Estimates, from a fitted model

For each compound: ML-estimated formation enthalpy [eV/atom]; ML-estimated Debye temperature θ_D [K]; ML-estimated temperature of fusion [K]; ML-estimated Young's modulus [gigapascals]; ML-estimated average atomic volume [Å³]
Hg₂C 0.75 130 650 48 18.77
Rb₂ZrGeCl₁₀ -1.84 170 610 17 29.4
LiH₂SeI -0.62 150 480 14 22.5
Fe0.43Pt1.57 -0.18 260 1600 240 14.49
FeNa2SnSe4 -0.77 180 940 29 26.6
Rb₆Mn₂O₅ -1.59 210 1100 34 22.1
Er10Bi8O27 -2.65 300 1700 120 14.92
Sr₈Ge₂PtO₁₄ -2.69 380 1900 120 14.44
Mn₃CuO₄ -1.71 420 1600 120 10.88
Sc₂LiMn₄Pd -0.31 340 1300 100 16.06
ZnTcI₆ -0.40 120 640 20 37.1
Fe₄I₉Cl₂ -0.47 130 640 21 33.7
Y₂SSe₂ -2.26 270 1800 78 25.8
CrSr₅S₈ -1.88 270 1500 61 24.6
Rb₂NaBiCl₆ -1.73 180 840 25 30.5
InPt -0.55 230 1500 140 19.33